Calculated results with some random noise added

Within approximate HSE06, aluminum replacing a germanium atom paired with phosphorus on the germanium site in quartz-type GeO2 is found to have a Fermi-level-dependent binding energy at mid-gap of 1 eV.
Within approximate HSE06, diffusing K interstitials in charge state +1 in C [Fd-3m] (diamond-cubic) is found to have a migration barrier (in all three dimensions) of 2.29 eV.
Within approximate HSE06, the N_As-Si_As pair in zinc-blende GaAs [F-43m] is found to have a binding energy for all-neutral constituents of -0.18 eV.
Within approximate r2SCAN, Si_W + V_W complex in W [Im-3m] (bcc) is found to have a migration enthalpy (in all three dimensions) of 1.36 eV.
The Si-on-Y substitution paired with a single Zr atom replacing Y at nearest-neighbour distance in cubic Y2O3 [Ia-3] was studied in approximate HSE06, where its pair binding energy at total charge -2 equals 0.53 eV.
Phosphorus at a silicon site beside aluminum at a silicon site in sinoite (Si2N2O) was studied in approximate HSE06, where its binding energy of the -2 complex equals -0.79 eV.
Within approximate HSE06, migration of interstitial Ge in GaN [P63mc] (wurtzite, charge +4) (remark: In r2SCAN a form with the displaced host atom further from the guest, or the host further rearranged, lies up to 0.5 eV below the lowest compact form) is found to have a hopping barrier for long-range diffusion (within the (0 0 1) plane) of 1.58 eV.
Within approximate HSE06, Li substituting for Be in the first coordination shell of B substituting for Be in wurtzite BeO [P63mc] (remark: some electrons of B_Be–Li_Be(-4) may be the host's own; B_Be–Li_Be(-4) may not be converged) is found to have an energy of the -2/-4 transition below the conduction band bottom of 0.65 eV.
Within approximate HSE06, Be on the Ga sublattice as a nearest neighbour of substitutional In on the Ga site in β-Ga2O3 [C2/m] is found to have a binding energy (positive if they attract) (Be_Ga(+1) + In_Ga(0) → Be_Ga–In_Ga(+1)) of 0.2 eV.
Within approximate HSE06, a nearest-neighbor pair of a vacancy on the N site and C substituting for N in β-Si3N4 is found to have a transition level below conduction band (+2/0) of 4.83 eV.
Within approximate HSE06, a vacancy on the germanium site in zinc-blende SiGe [F-43m] (an ordered alloy) (remark: v_Ge(0) can rearrange into a lower defect; v_Ge(-1) can rearrange into a lower defect) is found to have a 0/-1 level, VBM-referenced of 0.25 eV.
Within approximate HSE06, a complex of a single Sc atom replacing Zr and the Y_Zr substitutional defect at nearest-neighbour separation in m-ZrO2 (remark: the host may rearrange around Sc_Zr–Y_Zr(0)) is found to have a binding energy (positive if they attract) (Sc_Zr(0) + Y_Zr(0) → Sc_Zr–Y_Zr(0)) of 1.17 eV.
Be atom at an interstitial site [+2] in Hf0.5Zr0.5O2 in hafnia's polar orthorhombic form, with Hf and Zr in alternate (001) planes was studied in approximate r2SCAN, where its migration enthalpy (along [1 0 0]) equals 1.44 eV.
Substitutional C on the O site and C occupying one O site side by side in α-Al2O3 [R-3c] was studied in approximate HSE06 (remark: a level of C_O–C_O may be missing), where its binding energy (positive if they attract) (between neutral defects) equals 3.77 eV.
K at a Sn site next to a Na_Sn substitution in litharge-type SnO was studied in approximate HSE06, where its binding energy with pair and constituents neutral equals -0.38 eV.
Aluminum replacing a zinc atom next to a S_O substitution in wurtzite ZnO was studied in approximate HSE06, where its complex binding energy, Al_Zn(+1) + S_O(0) → Al_Zn–S_O(+1) equals -0.28 eV.